Estimated by a model fitted to DFT

surrogate r²SCAN predicts that Lu migration by the vacancy mechanism in ZnSe (F-43m) (zinc-blende, on Zn's site, paired with a vacancy of Zn, charge -1) has a migration barrier of 1.62 eV.

estimated HSE06 gives Nb on Hf's site next to Nb on Hf's site in monoclinic HfO2 (P21/c) an association energy for neutral defects (positive means attraction) of 0.13 eV.

estimated HSE06 gives a complex of a F-for-O substitution and a vanadium interstitial defect in cubic Y$_{2}$O$_{3}$ (Ia$\bar{3}$) an association energy for ($\mathrm{F_{O}}$–$\mathrm{vanadium_{i}}$)$^{-}$ from $\mathrm{F_{O}}^{-}$ + $\mathrm{vanadium_{i}}^{0}$ (positive means attraction) of 0.79 eV.

estimated HSE06 gives the S-Na pair ($\mathrm{S_{Si}}$–$\mathrm{Na_{i}}$) in diamond cubic Si an association energy for ($\mathrm{S_{Si}}$–$\mathrm{Na_{i}}$)$^{2+}$ from $\mathrm{S_{Si}}^{+}$ + $\mathrm{Na_{i}}^{+}$ (positive means attraction) of -0.14 eV.

estimated HSE06 gives the Br-C pair ($\mathrm{Br_{O}}$–$\mathrm{C_{O}}$) in α-quartz SiO$_{2}$ (P3$_{2}$21) (remark: shallow levels aren't counted) a (0/-) defect level above the top of the valence band of 4.51 eV.

ML-HSE06 predicts that the C-Mn pair ($\mathrm{C_{O}}$–$\mathrm{Mn_{i}}$) in argutite (GeO$_{2}$) (remark: shallow levels aren't counted) has a (7+/5+) defect level above the top of the valence band of 0.33 eV.

ML-estimated HSE06 predicts that the Ti-Ni pair ($\mathrm{Ti_{Al}}$–$\mathrm{Ni_{i}}$) in alpha-Al$_{2}$O$_{3}$ has an association energy for neutral defects (positive means attraction) of 0.67 eV.

ML-predicted HSE06 predicts that the As-Cu pair ($\mathrm{As_{O}}$–$\mathrm{Cu_{i}}$) in β-Ga$_{2}$O$_{3}$ (C2/m) (remark: shallow levels aren't counted) has a (3+/2+) defect level above the top of the valence band of 1.57 eV.

ML-estimated HSE06 predicts that the Ge-F pair ($\mathrm{Ge_{C}}$–$\mathrm{F_{i}}$) in diamond (C) has an association energy for neutral defects (positive means attraction) of 0.41 eV.

surrogate HSE06 predicts that the Al-La pair ($\mathrm{Al_{Ga}}$–$\mathrm{La_{Ga}}$) in zinc-blende GaP has an association energy for neutral defects (positive means attraction) of 0.06 eV.

ML-predicted HSE06 gives C on O's site next to La on Zn's site in wurtzite ZnO (P63mc) an association energy for E$_{F}$ at midgap (positive means attraction) of 0.11 eV.

ML-HSE06 gives the Cd-Mn pair ($\mathrm{Cd_{Ga}}$–$\mathrm{Mn_{i}}$) in wurtzite GaN (P6$_{3}$mc) (remark: shallow levels aren't counted) a (2+/+) defect level above the top of the valence band of 1.2 eV.

ML-estimated HSE06 predicts that the Cd-Na pair ($\mathrm{Cd_{Zn}}$–$\mathrm{Na_{Ga}}$) in monoclinic InGaZnO$_{4}$ (P2/m) (long-range-ordered alloy) (remark: shallow levels aren't counted) has a (+/0) defect level above the top of the valence band of 0.36 eV.

surrogate HSE06 gives the Se-N pair ($\mathrm{Se_{Si}}$–$\mathrm{N_{i}}$) in 4H-SiC an association energy for neutral defects (positive means attraction) of 1.42 eV.

surrogate HSE06 predicts that the Lu-Si pair ($\mathrm{Lu_{Ce}}$–$\mathrm{Si_{Ce}}$) in ceria (CeO$_{2}$) (Fm$\bar{3}$m) (remark: shallow levels aren't counted) has a (2+/+) defect level above the top of the valence band of 0.64 eV.

ML-predicted r²SCAN predicts that $\mathrm{Au_{i}}$ diffusion in fluorite-type CaF$_{2}$ (Fm$\bar{3}$m) (doubly positive) has a migration barrier of 1.57 eV.

estimated HSE06 predicts that the Fe-H pair ($\mathrm{Fe_{Al}}$–$\mathrm{H_{i}}$) in 2H-AlN has an association energy for neutral defects (positive means attraction) of 2.35 eV.

ML-predicted HSE06 gives Mo on S's site next to a vacancy of Mo in 2H-MoS2 (P63/mmc) (remark: shallow levels aren't counted) a (0/-) defect level above the top of the valence band of 0.73 eV.

ML-estimated HSE06 gives the C-K pair ($\mathrm{C_{N}}$–$\mathrm{K_{i}}$) in beta-Si$_{3}$N$_{4}$ (remark: shallow levels aren't counted) a (0/2-) defect level above the top of the valence band of 5.39 eV.

estimated HSE06 predicts that the Be-Zr pair ($\mathrm{Be_{In}}$–$\mathrm{Zr_{In}}$) in bixbyite In$_{2}$O$_{3}$ (Ia$\bar{3}$) (remark: shallow levels aren't counted) has a (2+/+) defect level above the top of the valence band of 0.59 eV.

ML-estimated r²SCAN gives interstitial vanadium diffusion in rhombohedral LiTaO$_{3}$ (R3c) (net charge 0) a migration barrier of 1.63 eV.

surrogate HSE06 predicts that Ta migration by the interstitial mechanism in Ge (Fd-3m) (diamond-cubic, charge +2) has a migration barrier of 1.76 eV.

ML-estimated HSE06 gives the Nb-Ni pair ($\mathrm{Nb_{B}}$–$\mathrm{Ni_{i}}$) in h-BN an association energy for E$_{F}$ at the VBM (positive means attraction) of -1.49 eV.

surrogate HSE06 gives Ge on La's site next to Mn on La's site in hexagonal La2O3 (P-3m1) an association energy for ($\mathrm{Ge_{La}}$–$\mathrm{Mn_{La}}$)$^{3+}$ from $\mathrm{Ge_{La}}^{+}$ + $\mathrm{Mn_{La}}^{2+}$ (positive means attraction) of 0.31 eV.

ML-estimated HSE06 predicts that Ge migration by the interstitial mechanism in WS2 (P63/mmc) (bulk 2H, charge -2) has a migration barrier of 1.2 eV.

estimated HSE06 gives the Ca-W pair ($\mathrm{Ca_{Zr}}$–$\mathrm{W_{Zr}}$) in monoclinic ZrO$_{2}$ (remark: shallow levels aren't counted) a (3+/2+) defect level above the top of the valence band of 0.21 eV.

surrogate r²SCAN gives migration of the $\mathrm{N_{Te}}$–$\mathrm{V_{Te}}$ pair in zinc-blende CdTe (F$\bar{4}$3m) (doubly positive) a migration barrier of 1.42 eV.

ML-predicted HSE06 predicts that the C-Ga pair ($\mathrm{C_{Si}}$–$\mathrm{Ga_{Si}}$) in zinc-blende Si$_{0.5}$Ge$_{0.5}$ (F$\bar{4}$3m) (long-range-ordered alloy) has an association energy for ($\mathrm{C_{Si}}$–$\mathrm{Ga_{Si}}$)$^{-}$ from $\mathrm{C_{Si}}^{0}$ + $\mathrm{Ga_{Si}}^{-}$ (positive means attraction) of 0.09 eV.

estimated HSE06 predicts that the Ge-H pair ($\mathrm{Ge_{In}}$–$\mathrm{H_{i}}$) in CuAu-I ordered In$_{0.5}$Ga$_{0.5}$As (P$\bar{4}$m2) (long-range-ordered alloy) has an association energy for ($\mathrm{Ge_{In}}$–$\mathrm{H_{i}}$)$^{2+}$ from $\mathrm{Ge_{In}}^{+}$ + $\mathrm{H_{i}}^{+}$ (positive means attraction) of -0.23 eV.

ML-HSE06 gives the Ga-La pair ($\mathrm{Ga_{Zr}}$–$\mathrm{La_{Zr}}$) in zircon-type ZrSiO$_{4}$ an association energy for E$_{F}$ at the VBM (positive means attraction) of 0.66 eV.

ML-estimated r²SCAN predicts that migration of the $\mathrm{Y_{Si}}$–$\mathrm{V_{Si}}$ pair in orthorhombic NiSi (Pnma) has a migration barrier of 2.15 eV.

surrogate HSE06 gives the W-Cr pair ($\mathrm{W_{Hf}}$–$\mathrm{Cr_{i}}$) in monoclinic ordered Hf$_{0.5}$Zr$_{0.5}$O$_{2}$ (Pc) (long-range-ordered alloy) (remark: shallow levels aren't counted) a (2-/3-) defect level above the top of the valence band of 4.97 eV.